A fitted model's guesses for possibly hypothetical materials:

Within ML-HSE, O vacancy in Mg6CaZr(BO3)6 in R-3 (remark: further charges may be stable) is found to have an ε(0/-) − E_v of 5.76 eV.

Within ML-r²SCAN with HSE06 band edges, a C_As center in AsGaO4 in P3121 (remark: further charges may be stable) is found to have an ε(0/-) − E_v of 2.69 eV.

A C_P center in Cd2GeP4 in Pnma was studied in ML-HSE (remark: further charges may be stable), where its ε(0/-) − E_v equals 0.04 eV.

A Li_Sr center in P10Si7Sr in P1 was studied in ML-HSE (remark: further charges may be stable), where its ε(0/-) − E_v equals 0.43 eV.

A N_P center in Al4P3Sb in P-43m was studied in ML-HSE (remark: further charges may be stable), where its ε(0/-) − E_v equals 1.63 eV.

A V_Ir center in CsIrO6U in C2/m was studied in ML-HSE (remark: further charges may be stable), where its ε(0/-) − E_v equals 0.78 eV.

P on O's site in Na2HgO2 in I4/mmm was studied in ML-HSE (remark: further charges may be stable), where its ε(0/-) − E_v equals 2.45 eV.

Fe on Si's site in Zn2SiO4 in Cc was studied in ML-r²SCAN with HSE06 band edges (remark: further charges may be stable), where its ε(0/-) − E_v equals 2.59 eV.